Throughout this document, values are a machine-learned model's estimates of what the named functional would produce, not calculations or measurements. Some random noise has been added.

We consider the vanadium interstitial at the junction of Os (hcp) and SiGe(100) (remark: an idealized interface), for which the estimated DFT (r2SCAN) interfacial segregation energy is -2.5 eV.
The short answer is that the estimated DFT (r2SCAN) segregation energy (minimum dopant energy over interface sites minus its energy within the semiconductor) for a single lithium interstitial at the buried interface of CoSi2 (fluorite type)-covered SiGe(100) (remark: an idealized interface) is about -1.1 eV.
Estimated DFT (r2SCAN) segregation energy (energy change on moving the dopant from inside the semiconductor to its most stable interface site) for a single nickel interstitial placed at the PtIn2-on-Si(100) interface (remark: an idealized interface): about -0.7 eV.
[estimated DFT (r2SCAN)] The interface segregation energy (referenced to the dopant inside the semiconductor, negative if the best interface site attracts it) for zinc on a host lattice site at the Si(111) face beneath a layer of ZrGe (FeB type) (remark: an idealized interface) is -2.1 eV.
